Properties predicted by machine learning for materials that may not exist (not first-principles results).

- amorphous Er0.7Zr0.3O1.65 on monolayer MoS2: ML-r2SCAN with hybrid band edges (remark: a learned potential made the glass; this method failed a lab check; 4f levels left out) CBO (barrier for electrons) 3.2 eV
- a-Dy0.6La0.4O1.5/Si: ML-r2SCAN with hybrid band edges (remark: a learned potential made the glass; this method failed a lab check; 4f levels left out) CBO (barrier for electrons) 1.6 eV
- a-Ti0.6Ni0.4O1.6/WS2 monolayer: ML-r2SCAN with hybrid band edges (remark: a learned potential made the glass; this method failed a lab check) CBO (barrier for electrons) 0.4 eV
- a-Ge2Ga2O5/WS2 monolayer: ML-r2SCAN with hybrid band edges (remark: a learned potential made the glass; this method failed a lab check) CBO (barrier for electrons) 0.0 eV